ML-r2SCAN+D3 gives non-crystalline Si0.21As0.37Sb0.06Se0.36 (remark: a learned potential made the glass) a formation energy of -0.1 eV/atom. ML-PBEsol gives trigonal Al7Cd3B12 [P31m] a bulk modulus of 116 GPa. ML-r2SCAN predicts that a neutral missing Rh atom in tetragonal Rh3MnCa2Ge4 [P-4m2] (in the rhodium-rich limit) has a defect formation energy of 1.6 eV. ML-r2SCAN with HSE06 band edges predicts that a N self-interstitial in tetragonal SnMgN2 [P-4m2] (remark: further charges may be stable) has a transition level above valence band (0/-1) of 2.3 eV. ML-r2SCAN gives the trigonal Cu8MgBa3 (0001) surface [P3m1] a surface energy of 0.4 J/m2. ML-r2SCAN gives amorphous Mg40In28Sn21Si11 oxide (remark: a learned potential made the glass) a static dielectric constant of 12. ML-r2SCAN+rVV10 predicts that Fm-3m SrF2(110) on Pbcn Rh2O3(100) (remark: this method failed a lab check) has a work of separation of 1.0 J/m². ML-r2SCAN predicts that a dilute Sn solute in Rh [Fm-3m] has a heat of solution from its element of -0.7 eV. ML-r2SCAN+rVV10 gives P6/mmm NbB2(10-11) on Pbca PdS2(001) (remark: this method failed a lab check) a work of separation of 1.0 J/m². ML-r2SCAN gives the trigonal In2AuAl (01-12) surface [P-3m1] a surface energy of 0.7 J/m2. ML-r2SCAN+rVV10 predicts that Cd(0001) on V-ended V3Si(001) (A15 structure) (remark: this method failed a lab check) has a work of separation of 2.3 J/m². ML-r2SCAN predicts that orthorhombic PbSr2S3 [Cmcm] has an electronic permittivity by r2SCAN of 6.2.